- Bi2Se2S (space group No. 71): ML-r2SCAN+rVV10 formation energy -0.36 eV per atom